These calculated values have been blurred a little, so none is exact.

The CBO (ZrS₃ relative to InSe) that approximate r²SCAN+rVV10 with HSE06 band edges assigns to a ZrS₃/InSe heterobilayer is -0.7 eV.
The predicted pair binding energy (neutral defects, energy released on pairing) for Ga on a lattice site paired with In on a lattice site in silicon, using approximate HSE, is 1.0 eV.
In this work, the CBO (AlP relative to Al₀.₂₅Ga₀.₇₅P) for AlₓGa₁₋ₓP (x = 0.25)/AlP on a (001) Al₀.₂₅Ga₀.₇₅P substrate at the approximate HSE06+SOC level is about -0.6 eV.
For the change in electron Schottky barrier height of Sb for Si in plane 5 (site 1, with 1 Ge and 3 Si as neighbours) at a contact of amorphous Ti0.33(Si,Ge)0.67 on Si0.5Ge0.5, sample 4, approximate r²SCAN (VASP, relaxed, force limit: 0.015, k points: 4, spin orbit: False) yields about -0.70 eV.
Going by approximate r²SCAN, the segregation energy from bulk Ge for Zn in place of Ge or Si at the interface of Ge on Si(111) (1.95×10¹⁴ per cm²) should be about 0.11 eV.
Note on Sc on Al's site next to a vacancy of N in wurtzite AlN (P63mc): (+3/+2) charge transition level above the VBM with approximate HSE is about 0.2 eV.
Here the relative solute energy in bulk Si₀.₅Ge₀.₅ (solute in bulk Si taken as zero) for tellurium substituted for germanium or silicon at the interface of Si₀.₅Ge₀.₅ grown on Si(001) (sheet concentration of 1.69×10¹⁴ atoms/cm²) (remark: the alloy is an ordered stand-in) is given by approximate r²SCAN as 0.1 eV.
For a system consisting of Mg migration by the vacancy mechanism in Au (Fm-3m, fcc, on Au's site, paired with a vacancy of Au), the approximate r²SCAN E_b(sol–vac) (attraction positive) is about 0.05 eV.
Result for the interface of AlAs on GaAs(001), approximate HSE level, VBO (AlAs relative to GaAs): about -0.46 eV.
[approximate r²SCAN] The segregation energy from bulk Si for an interstitial H atom at the Si₀.₇₅Ge₀.₂₅-on-Si(001) interface (sheet concentration of 0.84×10¹⁴ atoms/cm²) (remark: the alloy is an ordered stand-in) is about 0.0 eV.
Next is a trigonal SnS₂(0001)/β-Lu₂Si₂O₇(010) stack, where approximate r²SCAN+rVV10 with HSE06 band edges puts the VBO (SnS₂ relative to Lu₂Si₂O₇) at about -1.52 eV.
For Mn interstitial migration in ordered ferroelectric Hf₀.₅Zr₀.₅O₂ (q=0, unpaired electrons: 1) (remark: If the spin changes on the way, to 3 unpaired electrons, the barrier in r2SCAN could be as low as 1.76 eV; If the spin changes on the way, to 3 unpaired electrons, the barrier in HSE06 could be as low as 1.50 eV), approximate r²SCAN gives the migration energy along [1 0 0] as 2.20 eV.
We consider Sc in place of Al or Ga at the interface of Al0.25Ga0.75As on GaAs(001) (1.56×10¹⁴ per cm²), for which the approximate HSE partition energy in Al₀.₂₅Ga₀.₇₅As relative to GaAs is about -0.1 eV.
The value we adopt for the approximate r²SCAN+rVV10 with HSE06 band edges n-type Schottky barrier height of orthorhombic SrZnO₂(001) contacted by cubic YB₆(111) (remark: this method failed a lab check: a barrier's change between two metals on one substrate) is 0.0 eV.
Entry for Cr interstitial migration in β-silicon nitride (q=+2, unpaired electrons: 4): approximate HSE migration energy along [0 0 1] = 0.2 eV.
Note on O-site N paired with an Al-site vacancy in rhombohedral lanthanum aluminate: pair binding energy (neutral defects, energy released on pairing) with approximate HSE is 3.7 eV.
With the approximate HSE functional, the relative solute energy in bulk Si₀.₇₅Ge₀.₂₅ (solute in bulk Si taken as zero) for bismuth substituted for germanium or silicon at the interface of Si₀.₇₅Ge₀.₂₅ grown on Si(001) (sheet concentration of 1.69×10¹⁴ atoms/cm²) (remark: the alloy is an ordered stand-in) works out to about 0.02 eV.
System: monoclinic HgCdO₂(100) contacted by hexagonal Ho(0001) (remark: this method failed a lab check: a barrier's change between two metals on one substrate; 4f levels left out); functional: approximate r²SCAN+rVV10 with HSE06 band edges; p-type Schottky barrier height: 1.31 eV.
